# ML estimates (not calculations)

compound & symmetry & method & bulk modulus [GPa] \\
\hline
BaMgW$_{2}$N$_{4}$ & P$\bar{3}$m1, trigonal & ML-r²SCAN & 219 \\